Output of a DFT surrogate for materials that may not exist.

## rhombohedral Y3Pd2Zn7 [#166]
ML-DFT-r2SCAN results
Drude plasma frequency: 4.2 eV

## rhombohedral Hf2AsIr3Pt3 [#160]
ML-DFT-r2SCAN results
Drude plasma frequency: 3.4 eV

## orthorhombic HfPS [#65]
ML-DFT-r2SCAN results
Drude plasma frequency: 2.8 eV

## Zr8Tc2Pd7Au [P63/mmc]
ML-DFT-r2SCAN results
Drude plasma frequency: 2.5 eV

## cubic Rh3UTe4 [#215]
ML-r2SCAN+rVV10 results
Drude plasma frequency: 2.1 eV

## SrY2Zr8CoN10 [P-6m2]
ML-DFT-r2SCAN results
Drude plasma frequency: 2.5 eV

## orthorhombic CoRh2 [#62]
ML-DFT-r2SCAN results
Drude plasma frequency: 4.3 eV

## rhombohedral CaMg2Al9 [#166]
ML-DFT-r2SCAN results
Drude plasma frequency: 6.1 eV